Machine-learning estimates for materials that may not exist (not simulated directly):

| Compound | Symmetry | Theory | ΔEf with SOC [eV per atom] |
|---|---|---|---|
| Ag4Ir2Au3 | C2/m, #12 | ML-r2SCAN | 0.13 |